Throughout this document, values are a machine-learned model's estimates of what the named functional would produce, not calculations or measurements. Some random noise has been added.

We report the ML-r2SCAN relaxed work of adhesion for chromium(110) on germanium dioxide (110) (rutile type) with 2.8 Cl atoms per square nanometre where the two meet (remark: not checked against measurements) as 0.1 J/m².
The relaxed work of separation (cost per unit area of detaching the film, with the impurity on the more favourable face) obtained with ML-r2SCAN+rVV10 for a film of cobalt aluminide (110) on tantalum nitride (11-20) (ε-TaN type) with a sheet density of 2.6e14 S atoms per cm² at the interface (remark: this method has passed no lab check, and failed one on pairs that react) is 0.74 J/m².
Note that the ML-r2SCAN+rVV10 interfacial work of separation (both surfaces relaxed, impurity retained by the one that binds it more strongly) for an interface holding a sheet density of 1.3e15 N atoms per cm² between silver(111) and Ti-terminated Mn5Si3-structured pentatitanium trisilicide (0001) (remark: this method has passed no lab check, and failed one on pairs that react) is 1.24 J/m².
The value we adopt for the ML-r2SCAN+rVV10 work of separation (relaxed, with the impurity staying on whichever surface gives the lower energy) of the CuPd(110)/X1 oxyorthosilicate-structured lanthanum oxyorthosilicate (-101) junction incorporating 2.8 Mn atoms per square nanometre (remark: this method failed a lab check: a work of adhesion's change between two substrates) is 1.35 J/m².
ML-r2SCAN predicts the work of adhesion (energy per area to part the interface into relaxed surfaces, leaving the impurity where the energy is lower) for ruthenium(0001) on fluorite-structured strontium fluoride (110) with an amount of Si equivalent to 1/2 ML trapped beneath the film (remark: not checked against measurements) to be 0.1 J/m².
Based on ML-r2SCAN+rVV10, the relaxed adhesion energy (work per area to split the interface, minimized over which surface keeps the impurity) for the iridium(001)-on-rutile-structured iridium oxide (110) interface carrying S at 0.36 monolayer coverage (remark: this method has passed no lab check, and failed one on pairs that react) is estimated at 0.86 J/m².
The relaxed separation work obtained with ML-r2SCAN for the titanium nitride (001)-on-TiSi-terminated Mn5Si3-structured pentatitanium trisilicide (0001) interface carrying F at 3.5 atoms per nm² (remark: not checked against measurements) is about 0.41 J/m².
The ML-r2SCAN relaxed separation work for the interface between ruthenium(0001) and delafossite-structured PdCoO₂(01-12) containing 13.1 atoms of S per square nanometre (remark: not checked against measurements) is 0.3 J/m².
The relaxed interfacial work of separation obtained with ML-r2SCAN+rVV10 for aluminum(001) in contact with aluminium diboride-structured magnesium diboride (10-11) across an interface containing 13.3 atoms/nm² of B (remark: this method has passed no lab check, and failed one on pairs that react) is about 2.6 J/m².
The ML-r2SCAN+rVV10 value of the relaxed separation energy per unit area for the silver(111)-on-pseudobrookite-structured tantalum(V) nitride (110) interface carrying Cr at 0.44 monolayer coverage (remark: this method failed its lab check) is 1.86 J/m².
Using ML-r2SCAN, we find that the work of adhesion (energy per area to part the interface into relaxed surfaces, leaving the impurity where the energy is lower) for the rhenium(0001)/X1 oxyorthosilicate-structured lanthanum oxyorthosilicate (-101) junction incorporating Cl at a dose of 1.1e15 cm^-2 (remark: not checked against measurements) is about 0.3 J/m².
The work of separation (relaxed, with the impurity staying on whichever surface gives the lower energy) obtained with ML-r2SCAN for the interface between osmium(0001) and δ-MoN-structured molybdenum mononitride (0001) containing 11.7 atoms of Cl per square nanometre (remark: not checked against measurements) is 1.45 J/m².
Going by ML-r2SCAN+rVV10, the relaxed work of separation for nickel(001) bonded to X2 oxyorthosilicate-structured yttrium orthosilicate (-111) with a sheet density of 1.3e15 O atoms per cm² in between (remark: this method failed a lab check: a work of adhesion's change between two substrates) should be 0.9 J/m².
